Surrogate-model predictions

ML-predicted r2SCAN+rVV10 predicts that Fm-3m Co(100) on Fm-3m YSb(100) has a work of separation of 2.2 J/m².
ML-predicted r2SCAN+rVV10 predicts that CoSi2(111) covered by hexagonal NbN(10-10) has a work of separation of 1.9 J/m².
ML-predicted r2SCAN+rVV10 predicts that Bi2TeO5(100) covered by AuZn(100) (remark: this method failed a lab check: work of separation) has a work of separation of 0.8 J/m².
ML-predicted r2SCAN+rVV10 gives Ru(10-11) covered by V3Ge(110) a work of separation of 5.8 J/m².
ML-predicted r2SCAN+rVV10 predicts that Ta2Si(101) covered by Hf(0001) has a work of separation of 4.3 J/m².
ML-predicted r2SCAN+rVV10 predicts that Fm-3m VN(100) on Pnma Mg2SiO4(101) (remark: this method failed a lab check: work of separation) has a work of separation of 1.3 J/m².
ML-predicted r2SCAN+rVV10 predicts that ErMg(100) covered by ThP(100) has a work of separation of 1.9 J/m².
ML-predicted r2SCAN+rVV10 predicts that Pnma PtSi(011) on Pnnm PtGe2(110) has a work of separation of 1.9 J/m².
ML-predicted r2SCAN+rVV10 gives Pnnm CaBr2(110) on F-43m HoNiSb(110) a work of separation of 0.6 J/m².
ML-predicted r2SCAN+rVV10 gives HgCdTe2(100) [zincblende (110)] covered by Li2ZrF6(10-10) a work of separation of 0.2 J/m².
ML-predicted r2SCAN+rVV10 predicts that I4/mcm Co2B(110) on Fm-3m Ag(110) has a work of separation of 2.8 J/m².
ML-predicted r2SCAN+rVV10 gives BaNb7O9(001) covered by 1T'-MoTe2(001) a work of separation of 0.8 J/m².